Machine-learning estimates, not calculations

P63/mmc Sr (10-11)/P63/mmc Ru (10-11) interface | ML-r2SCAN+rVV10 | ideal work of separation (W_sep) 2.4 J/m^2
Pnma PdSi (111)/Pm-3m AuZn (110) interface | ML-r2SCAN+rVV10 | ideal work of separation (W_sep) 2.2 J/m^2
interface between Os (0001) and B-type pentoxide-structured Ta2O5 (111) | ML-r2SCAN+rVV10 (remark: this method failed a lab check: a work of adhesion's change between two substrates) | separation work 1.5 J/m^2
Pm-3m SrTiO3 (110)/Pbcn MgNb2O6 (010) interface | ML-r2SCAN+rVV10 | ideal work of separation (W_sep) 1.4 J/m^2
Al(001) on ScPO4(100) (zircon structure) | ML-r2SCAN+rVV10 (remark: this method failed a lab check: a work of adhesion's change between two substrates) | separation work 0.6 J/m^2
Pnma Nb2C(100) on P63/mmc Re(0001) | ML-r2SCAN+rVV10 | ideal work of separation (W_sep) 3.9 J/m^2
P63mc InN (11-20)/Fm-3m MgO (100) interface | ML-r2SCAN+rVV10 | ideal work of separation (W_sep) 0.9 J/m^2
P63/mmc AuSn(0001) on Fd-3m C(111) | ML-r2SCAN+rVV10 (remark: this method failed a lab check: work of separation) | ideal work of separation (W_sep) 2.5 J/m^2